Surrogate-model predictions

Crystal, Space group, System, Method, Remark, Result
4H-SiC, -, substitutional oxygen on the carbon site next to an interstitial sodium atom, ML-predicted DFT-HSE06, shallow levels aren't counted, transition level ε(3+/2+) measured from the VBM 1.14 eV
Ge, -, substitutional phosphorus next to substitutional sulfur, ML-estimated DFT-HSE06, -, pair binding energy for (P_{Ge}–S_{Ge})′ from P_{Ge}• + S_{Ge}× + 2 e⁻ (positive if bound) 0.94 eV
cubic Sc2O3, Ia-3, W on Sc's site next to interstitial C, estimated DFT-HSE06, shallow levels aren't counted, transition level ε(0/-) measured from the VBM 3.92 eV
h-BN, P6₃/mmc, substitutional lutetium on the boron site next to an interstitial vanadium atom, surrogate DFT-HSE06, -, pair binding energy for (Lu_{B}–vanadiumᵢ)• from Lu_{B}× + vanadiumᵢ• (positive if bound) 1.4 eV
GaN, -, "Cuᵢ migration, +2 charge state", ML-predicted DFT-r2SCAN, -, migration barrier 0.8 eV
bixbyite In₂O₃, Ia-3, substitutional nitrogen on the oxygen site next to an interstitial sodium atom, ML-predicted DFT-HSE06, -, pair binding energy for (N_{O}–Naᵢ)× from N_{O}′ + Naᵢ• (positive if bound) 0.49 eV
C, Fd-3m, Mg on C's site next to interstitial N, ML-DFT-HSE06, -, pair binding energy for neutral defects (positive if bound) 4.26 eV
ZnTe, -, "vacancy-assisted diffusion of substitutional iron on zinc sites, neutral", surrogate DFT-r2SCAN, -, migration barrier 1.4 eV